Neural-network predictions for possibly hypothetical materials (not simulated directly)

When O on N's site in CaMg3SiN4 [I41/a] is calculated with ML-r2SCAN with HSE06 band edges (remark: further charges may be stable), the transition level ε(0/1+) measured from the VBM is 3.5 eV.
When a Sn-on-Mg substitution (SnMg) in orthorhombic Hg$_2$MgS$_3$ [Cmc2$_1$, orthorhombic] is calculated with ML-r2SCAN+rVV10 with HSE06 band edges (remark: further charges may be stable), the transition level ε(0/1+) measured from the VBM is 1.5 eV.